Similarly, the ML-estimated linear thermal expansion coefficient of Si2BPH9 is 14.2 ppm/°C.